* film of Cd (0001) on ZrO2-terminated BaZrO3 (001) (cubic perovskite type): ML-r2SCAN+rVV10 with HSE06 band edges barrier height Φ_Bn 1.56 eV
* amorphous Si42Ta31P27 oxide: ML-r2SCAN (remark: a learned potential made the glass) DC dielectric constant 7.20
* N8Sc7W (10-1) surface [P21, monoclinic]: ML-r2SCAN meta-GGA (r2SCAN) adsorption energy for *H -0.39 eV
* Ru(0001) on Ti-ended Ti5Si3(10−11) (Mn5Si3 structure): ML-r2SCAN+rVV10 (remark: this method failed a lab check) reversible work per unit area to separate the interface into two free surfaces 4.70 J m-2
* Nb2Se3 contact to H-terminated diamond (001): ML-r2SCAN with HSE06 band edges (remark: this method failed a lab check) barrier height Φ_Bn 4.84 eV
* Cd4O24Th3Ti6Zn2 [R3, rhombohedral]: ML-HSE06 high-frequency relative permittivity 4.90
* a-HfO2–WO3–La2O3 (55.1 mol% HfO2, 32.6 mol% WO3, 12.4 mol% La2O3): ML-r2SCAN with HSE06's shift (remark: a learned potential made the glass; this method failed a lab check) estimated Tauc gap energy E_T 4.31 eV
* BNi2Al5 [Immm], (103) surface: ML-r2SCAN meta-GGA (r2SCAN) adsorption energy for *H -0.49 eV
* B8Pb2Zr5 [P-6m2, hexagonal], V_{Zr}^{0}, Zr-rich: ML-r2SCAN ΔE_f 4.32 eV
* Ta(110) on SiC(110) (zinc blende structure): ML-r2SCAN+rVV10 (remark: this method failed a lab check) reversible work per unit area to separate the interface into two free surfaces 4.25 J m-2
* Bi4O3Te3 [I4122, tetragonal]: ML-HSE06 estimated band gap 0.65 eV
* As10Hf5La3Ti4 [P-31m, trigonal]: ML-r2SCAN G 63 GPa
* a-Ge38Te54S8 (at.%): ML-r2SCAN+D3 (remark: a learned potential made the glass) estimated bandgap energy with band tails omitted 0.98 eV
* amorphous Mo75Si25 oxynitride with 6% N: ML-r2SCAN+rVV10 (remark: a learned potential made the glass) ΔE_f -2.33 eV/atom
* AgBaSc2Sr (112) surface [I4mm, tetragonal]: ML-r2SCAN meta-GGA (r2SCAN) adsorption energy for *C 1.38 eV
* AlMg6Tm [P4/mmm, tetragonal]: ML-r2SCAN ħω_p 5.01 eV